compound & space group & system & method & remark & result \\
\hline
tetragonal Rb4TeCl2 & I41/amd & - & ML-DD-r2SCANH with spin-orbit coupling & - & estimated E_gap 4.13 eV \\
monoclinic Ti6PdZn3 & P21/m & neutral vacant titanium site, under titanium-rich conditions & ML-r2SCAN & - & energy of formation 1.56 eV \\
Al0.3125Ga0.6875N/AlP on In0.0625Ga0.9375N(0001) & - & - & ML-HSE06 + SOC & this method failed a lab check & band offset VBM(Al0.3125Ga0.6875N) − VBM(AlP) -0.45 eV \\
(Po,Dy)O_x-inserted amorphous SiO2/HfO2 (inserted cations: 50% Po, 50% Dy) & - & - & ML-r2SCAN & a learned potential made the glass; this method failed a lab check; the HfO2 is largely crystalline & gate threshold voltage shift -0.736 V \\
orthorhombic Y6Mg5Si4 & Immm & - & ML-HSE06 & - & estimated E_gap 0.00 eV \\
triclinic La18Tl7Ga7O48 & P-1 & - & ML-r2SCAN & - & bulk modulus K 137 GPa \\
AgYTe2 & P-421m & at 300 K & ML-r2SCAN+rVV10 & - & lattice thermal conductivity κ_l in the absence of isotopic disorder 1.19 W/m·K \\
tetragonal La2MoO6 & I-42m & - & ML-r2SCAN and HSE06 & - & ε_∞ 3.66 \\
Nb3Fe4Ge4 & Immm & (001) surface & ML-RPBE & - & DFT-RPBE CO adsorption energy -1.72 eV \\
monoclinic Li2LaTi3O8 & C2/c & - & ML-r2SCAN+U & - & enthalpy of formation -3.20 eV/atom \\
Hg0.3125Zn0.6875S/Zn0.5625Mg0.4375S0.75Te0.25 on GaAs(110) & - & - & ML-HSE06 + SOC & this method failed a lab check & band offset VBM(Hg0.3125Zn0.6875S) − VBM(Zn0.5625Mg0.4375S0.75Te0.25) -0.29 eV \\
tetragonal AgGaSiSe4 & I-4 & - & ML-r2SCAN & - & clamped-ion permittivity ε_∞ computed with the r2SCAN functional 6.72 \\
monoclinic C20H16F2Ge & Cc & - & ML-r2SCAN+rVV10 & - & estimated E_gap 3.47 eV \\
triclinic In4Sn3O12 & P1 & substitutional magnesium on the indium site & ML-HSE06 & further charges may be stable & (0/-) defect level above the top of the valence band 0.92 eV \\
CuAl on GaAs(110) & - & - & ML-r2SCAN with HSE06 band edges & this method failed a lab check & Schottky barrier Φ_n 0.63 eV \\
Si35Ge30Se28Te7 glass & - & - & ML-r2SCAN+rVV10 & a learned potential made the glass & energy of formation from the elements -0.03 eV/atom \\
triclinic Sr7CaFe4As4O24 & P-1 & - & ML-r2SCAN+U & - & m_e* 4.3 m_e \\
rhombohedral Tl2TcI5Cl & R3 & - & ML-r2SCAN+rVV10 & - & estimated E_gap 1.08 eV \\
amorphous Zr69Al23La8 oxide & - & - & ML-r2SCAN+rVV10 & a learned potential made the glass & mass density ρ_m 5.16 g/cm^3 \\
MgBe2S3 & Cc & Ag on Mg's site, in the growth that favours it most & ML-r2SCAN with HSE06 band edges & further charges may be stable & defect formation energy E^f for a mid-gap Fermi level 0.05 eV \\
Ru with Mg in solid solution (900 K) & - & - & ML-r2SCAN & - & free energy change per solute atom on segregation from the bulk to grain boundaries -0.56 eV \\
monoclinic SrMnGeO5 & C2/c & - & ML-r2SCAN+U & - & enthalpy of formation -2.33 eV/atom \\
Ni76Si24 glass & - & - & ML-r2SCAN & a learned potential made the glass & mass density ρ_m 7.90 g/cm^3 \\
monoclinic Na3Y14Pb6O3F51 & Cm & vacant fluorine site & ML-DD-RSH-CAM & further charges may be stable & (+/0) defect level above the top of the valence band 6.02 eV \\